Estimates for ideal, clean interfaces

compound & theory & remark & work of separation [J/m²] \\
\hline
Pbcn FeAl3Si2(001) on C2/m Ga2O3(100) & surrogate r2SCAN+rVV10 & this method failed a lab check: work of separation & 1.54 \\
Pb(001) on a B-ended Mo2B(001) substrate & surrogate r2SCAN+rVV10 & this method has passed no lab check, and failed one on pairs that react & 1.6 \\
tetragonal CdGeAs2(100) on orthorhombic CuSbS2(001) & surrogate r2SCAN+rVV10 & - & 0.66 \\
hexagonal CdS(10-10) on SiO2(100) [P41212] & surrogate r2SCAN+rVV10 & - & 1.75 \\
B2 TiRe(111) on γ′-Cu3Al(001) & surrogate r2SCAN+rVV10 & - & 3.98 \\
orthorhombic IrGe(001) on rhombohedral La4Ti3O12(01-12) & surrogate r2SCAN+rVV10 & this method failed a lab check: work of separation & 1.19 \\
orthorhombic Pd7Se4(010) on C15 ZrW2(100) & surrogate r2SCAN+rVV10 & - & 4.46 \\
hexagonal Re(0001) on B2 YAg(110) & surrogate r2SCAN+rVV10 & - & 3.33 \\
orthorhombic W2C(101) on trigonal MgAl2C2(0001) & surrogate r2SCAN+rVV10 & this method failed a lab check: work of separation & 2.88 \\
I4/mmm TiAl3(001) on P4/mmm TiAl(001) & surrogate r2SCAN+rVV10 & - & 4.25 \\
trigonal CaCd2As2(0001) on cubic NaF(100) & surrogate r2SCAN+rVV10 & - & 0.34 \\
cubic YZn(100) on orthorhombic FeAl6(001) & surrogate r2SCAN+rVV10 & - & 2.84 \\
Nb(110) on a BeO(11−20) substrate & surrogate r2SCAN+rVV10 & this method failed a lab check: a work of adhesion's change between two substrates & 1.32 \\
P63/mmc Zn(10-10) on Immm Nb3B4(001) & surrogate r2SCAN+rVV10 & - & 3.34 \\
hexagonal SrAgP(10-10) on orthorhombic TlI(111) & surrogate r2SCAN+rVV10 & - & 0.73 \\
Rh(001) on a TaC(110) substrate & surrogate r2SCAN+rVV10 & this method has passed no lab check, and failed one on pairs that react & 5.45 \\
Fm-3m Ir2P(110) on Fm-3m HoS(100) & surrogate r2SCAN+rVV10 & - & 2.48 \\
cubic NiAl(111) on β-W(111) & surrogate r2SCAN+rVV10 & - & 5.82 \\
Sn(100) on a corundum-type In2O3(01−12) substrate & surrogate r2SCAN+rVV10 & this method failed a lab check: a work of adhesion's change between two substrates & 1.16 \\
monoclinic TaSe3(001) on tetragonal Pt3Ge(112) & surrogate r2SCAN+rVV10 & - & 1.36 \\
cubic Nb3Al2C(100) on cubic ScAl3(111) & surrogate r2SCAN+rVV10 & - & 3.15 \\
Pmn21 Te2SO7(010) on Pnnm CaBr2(110) & surrogate r2SCAN+rVV10 & - & 0.29 \\
Fm-3m NiSi2(111) on P4/mmm FePt(100) & surrogate r2SCAN+rVV10 & - & 3.73 \\
cubic Pd16S7(110) on CsCl-type NdCd(110) & surrogate r2SCAN+rVV10 & - & 3.34 \\
tetragonal MnIr(110) on fcc Ag(110) & surrogate r2SCAN+rVV10 & - & 2.9 \\
cubic Fe3O4(110) on tetragonal InGaP2(112) [zincblende (110)] & surrogate r2SCAN+rVV10 & this method failed a lab check: work of separation & 1.12 \\
P-6m2 MoP(10-10) on P-3m1 SrMg2N2(0001) & surrogate r2SCAN+rVV10 & this method failed a lab check: work of separation & 1.69 \\
monoclinic TiO(20-1) on cubic CdSe(110) & surrogate r2SCAN+rVV10 & this method failed a lab check: work of separation & 1.16 \\
tetragonal MoSi2(001) on cubic La(111) & surrogate r2SCAN+rVV10 & - & 3.37 \\
B2 HoMg(100) on orthorhombic Co2Si(001) & surrogate r2SCAN+rVV10 & - & 3.65 \\
Pnma GdScO3(110) on P2/c YTaO4(001) & surrogate r2SCAN+rVV10 & - & 2.17 \\
Ca(001) on a MgTiO3(10−14) substrate & surrogate r2SCAN+rVV10 & this method failed a lab check: a work of adhesion's change between two substrates & 1.36 \\